Calculated results with some random noise added

When an Al substitutional on Zn complexed with an In vacancy defect (Al_Zn–Vac_In) in InGaZnO4 (indium gallium zinc oxide) (space group P2/m) (ordered alloy) is calculated with approximate HSE (remark: Al_Zn–v_In can rearrange into a lower defect), the association energy (Al_Zn⁺¹ + Vac_In⁻² ⇌ (Al_Zn-Vac_In)⁻¹, > 0 is attractive) is 0.56 eV. When a W substitutional on Hf complexed with a Hf vacancy defect (W_Hf–Vac_Hf) in monoclinic hafnium dioxide is calculated with approximate HSE (remark: W_Hf–v_Hf can rearrange into a lower defect; v_Hf(-4) may not be converged), the association energy (W_Hf⁺² + Vac_Hf⁻⁴ ⇌ (W_Hf-Vac_Hf)⁻², > 0 is attractive) is 2.78 eV. We ran approximate HSE on an Al substitutional on Ga complexed with an O substitutional on N (Al_Ga–O_N) in GaN (gallium mononitride) and found that its association energy (Al_Ga⁰ + O_N⁺¹ ⇌ (Al_Ga-O_N)⁺¹, > 0 is attractive) is -0.01 eV. When a Si substitutional on Zr complexed with an O interstitial (Si_Zr–O_i) in baddeleyite (zirconium oxide) is calculated with approximate HSE (remark: the host may rearrange around Si_Zr–O_i(+2)), the association energy (Si_Zr⁰ + O_i⁺² ⇌ (Si_Zr-O_i)⁺², > 0 is attractive) is 0.73 eV. We ran approximate HSE on substitutional Zn complexed with interstitial Li (Zn_Si–Li_i) in Si (elemental silicon) and found that its association energy (Zn_Si⁻¹ + Li_i⁺¹ ⇌ (Zn_Si-Li_i)⁰, > 0 is attractive) is 0.75 eV. We ran approximate HSE on a F substitutional on O complexed with a Mg substitutional on Ga (F_O–Mg_Ga) in β-gallia and found that its association energy (Fermi level in the middle of the gap, > 0 is attractive) is 1.01 eV. When a P substitutional on Si complexed with a P substitutional on Si (P_Si–P_Si) in zircon-type hafnium(IV) silicate is calculated with approximate HSE, the association energy (neutral pair from neutral constituents, > 0 is attractive) is 2.31 eV. When a F substitutional on O complexed with an O vacancy defect (F_O–Vac_O) in wurtzite beryllium monoxide (space group P63mc) is calculated with approximate HSE (remark: F_O–v_O(-2) has rearranged away from the named sites; some electrons of F_O(-3) may be the host's own; some electrons of v_O(-4) may be the host's own; v_O(-4) has rearranged away from the named sites; v_O(-4) may not be converged; the host may rearrange around v_O(-4)), the association energy (Fermi level at the conduction band minimum, > 0 is attractive) is -2.36 eV. We ran approximate HSE on a C interstitial complexed with a C interstitial (C_i–C_i) in 4H-carborundum (space group P63mc) and found that its association energy (neutral pair from neutral constituents, > 0 is attractive) is 5.45 eV. We ran approximate HSE on antisite N on the B sublattice complexed with an O substitutional on N (N_B–O_N) in h-boron nitride (space group P63/mmc) (remark: N_B(+2) may not be converged) and found that its association energy (Fermi level at the valence band maximum, > 0 is attractive) is -1.21 eV. When a W substitutional on Hf complexed with a Zr vacancy defect (W_Hf–Vac_Zr) in HfZrO4 (hafnium zirconate) (space group Pc) (ordered alloy) is calculated with approximate HSE (remark: the host may rearrange around W_Hf–v_Zr(+1); the host may rearrange around v_Zr(-1); v_Zr can rearrange into a lower defect; a level of W_Hf–v_Zr may be missing), the association energy (W_Hf⁺² + Vac_Zr⁻¹ ⇌ (W_Hf-Vac_Zr)⁺¹, > 0 is attractive) is 0.82 eV. When Al on Si's site next to Al on Si's site in alpha-quartz SiO2 (space group P3221) is calculated with approximate HSE, the association energy (neutral pair from neutral constituents, > 0 is attractive) is 0.12 eV. We ran approximate HSE on a Si substitutional on As complexed with interstitial H (Si_As–H_i) in GaAs (gallium monoarsenide) and found that its association energy (Fermi level at the valence band maximum, > 0 is attractive) is 1.09 eV. When Mg on Al's site next to Mg on Al's site in θ-Al2O3 (space group C2/m) is calculated with approximate HSE, the association energy (Mg_Al⁰ + Mg_Al⁺¹ ⇌ (Mg_Al-Mg_Al)⁺¹, > 0 is attractive) is -0.08 eV. We ran approximate HSE on an Y substitutional on La complexed with interstitial H (Y_La–H_i) in hexagonal lanthanum(III) oxide and found that its association energy (Fermi level at the host's own trapped hole's level, > 0 is attractive) is -0.08 eV. When a N substitutional on O complexed with a Si substitutional on Ge (N_O–Si_Ge) in argutite (germanium oxide) is calculated with approximate HSE, the association energy (N_O⁻¹ + Si_Ge⁰ ⇌ (N_O-Si_Ge)⁻¹, > 0 is attractive) is -0.12 eV. When a F substitutional on O complexed with a Ti substitutional on Mg (F_O–Ti_Mg) in MgO (magnesium monoxide) is calculated with approximate HSE, the association energy (F_O⁺¹ + Ti_Mg⁺¹ ⇌ (F_O-Ti_Mg)⁺², > 0 is attractive) is -0.39 eV. We ran approximate HSE on O on P's site next to Sn on In's site in zinc-blende InP (space group F-43m) and found that its association energy (O_P⁰ + Sn_In⁺¹ + e⁻ ⇌ (O_P-Sn_In)⁰, > 0 is attractive) is 1.27 eV. We ran approximate HSE on an Y substitutional on Ca complexed with a Ca vacancy defect (Y_Ca–Vac_Ca) in cubic calcium difluoride (remark: the host may rearrange around Y_Ca(-1)) and found that its association energy (Fermi level at the conduction band minimum, > 0 is attractive) is -0.15 eV. When a Ca substitutional on La complexed with a Ca substitutional on La (Ca_La–Ca_La) in rhombohedral lanthanum aluminum oxide (space group R-3c) is calculated with approximate HSE, the association energy (Fermi level at the valence band maximum, > 0 is attractive) is 0.21 eV. We ran approximate HSE on P on C's site next to S on C's site in C (space group Fd-3m) and found that its association energy (neutral pair from neutral constituents, > 0 is attractive) is 0.39 eV. When a C substitutional on O complexed with a C substitutional on O (C_O–C_O) in bixbyite indium sesquioxide (space group Ia-3) is calculated with approximate HSE (remark: a level of C_O–C_O may be missing), the association energy (C_O⁺² + C_O⁺² ⇌ (C_O-C_O)⁺⁴, > 0 is attractive) is 2.85 eV. We ran approximate HSE on a P substitutional on Te complexed with a Te vacancy defect (P_Te–Vac_Te) in CdTe (cadmium(II) telluride) and found that its association energy (Fermi level in the middle of the gap, > 0 is attractive) is 0.12 eV. We ran approximate HSE on Si on As's site next to a vacancy of B in cubic BAs (space group F-43m) and found that its association energy (Si_As⁻¹ + Vac_B⁻¹ ⇌ (Si_As-Vac_B)⁻², > 0 is attractive) is 0.57 eV.